Formula; Symmetry; Case; Theory; Remark; Result
orthorhombic BiGaO3 (010)/orthorhombic GdGaO3 (001), fit 3; -; -; ML-r2SCAN+rVV10 with HSE06 band edges; 4f levels left out; barrier height for holes going from BiGaO3 to GdGaO3 0.96 eV
monolayer GaSe on Zr(0001); -; -; ML-r2SCAN+rVV10; -; W_ad (unrelaxed) 4.58 J m⁻²
a-Ga0.17Ge0.21Si0.19Se0.43; -; -; ML-HSE; a learned potential made the glass; estimated E_g excluding tail states 1.97 eV
LiZr3In2N; Fd-3m; -; ML-r²SCAN; -; enthalpy of formation -0.78 eV atom⁻¹
Lu7In8BiF48; P-1; -; ML-r²SCAN; without LO-TO splitting; highest-frequency Γ mode without LO–TO splitting 595 1/cm
a-As0.17Te0.11Se0.72; -; -; ML-r2SCAN+rVV10; a learned potential made the glass; tensile modulus 13.9 GPa
LaGeO3Cl; C2/m; -; ML-r²SCAN; -; effective mass of electrons 0.70 m_e
Ta3B; Pmc21; (013) slab; an ML model of the study of adsorption in HSE06 (starting from r2SCAN's structures); -; HSE06 adsorption energy of OH -2.22 eV